Provenance: each value below was estimated by a machine-learned model emulating the named method, and none was calculated or measured. Some random noise has been added.

Checked the ML-HSE06 pair binding energy (energy of the isolated neutral defects minus that of the neutral pair) for In occupying one Ge site and the B-on-Si substitution side by side in SiGe, ordered as zinc blende (the real alloy is random) and got about 0.68 eV.
For reference, the ML-HSE06 defect-pair binding energy (all species neutral, positive for attraction) for the Sc interstitial and an extra Li atom between lattice sites in adjacent positions in the InGaZnO4 lattice is about -0.2 eV.
Note that the ML-r2SCAN+rVV10 relaxed work of adhesion for Al(111) on HfC(110) (rock salt structure) with 8.8 B atoms per square nanometre where the two meet (remark: this method has passed no lab check, and failed one on pairs that react) is 1.9 J/m2.
For reference, the ML-HSE06 total neutral-cluster binding energy for a cluster of one P and two Be substituted next to a vacancy in germanium is 2.7 eV.
The ML-HSE06 functional places the defect-defect binding energy for a defect pair in WS2 (P63/mmc) with one Hf atom in place of a host W atom next to a single O atom replacing S (remark: all defects neutral) at 0.58 eV.
The segregation energy (negative when the best interface site is more stable than a site inside the semiconductor) obtained with ML-r2SCAN for the Al interstitial at the buried interface of ScIn3-covered SiGe(001) (remark: an idealized interface) is about -2.5 eV.
Going by ML-r2SCAN, the segregation energy (energy change on moving the dopant from inside the semiconductor to its most stable interface site) for interstitial Mo at the plane of contact between K and Si(111) (remark: an idealized interface) should be -1.6 eV.
Within the ML-HSE06 approximation, the pair binding energy (neutral charge states, negative if unbound) for Li substituting for Al next to O occupying one As site in zinc-blende AlAs takes the value 2.37 eV.
The ML-HSE06 prediction for the neutral binding energy (referenced to the two isolated neutral defects, positive if pairing is favoured) of interstitial C as a nearest neighbour of an extra Mn atom between lattice sites in bixbyite Y2O3 is about 4.91 eV.
For reference, the ML-HSE06 pair binding energy (energy of the isolated neutral defects minus that of the neutral pair) for monolayer MoTe2 with the Mo adatom sitting right next to an extra Mn atom on the monolayer is -0.3 eV.
The ML-r2SCAN relaxed interfacial work of separation for Ir(001) deposited over 4.1 C atoms per square nanometre on bismite-type Bi2O3(010) (remark: not checked against measurements) is 0.6 J/m2.
We consider one Pt atom in an interstitial position at the plane of contact between LaGa2 and Si(001) (remark: an idealized interface), for which the ML-r2SCAN bulk-to-interface transfer energy (dopant energy at the best interface site minus that in the semiconductor) is -2.64 eV.
Note that the ML-r2SCAN+rVV10 relaxed film-substrate work of separation for the La(111)/Ti-ended TiB2(0001) (aluminium diboride structure) boundary decorated with C at a dose of 1.3e15 cm^-2 (remark: this method has passed no lab check, and failed one on pairs that react) is 4.3 J/m2.
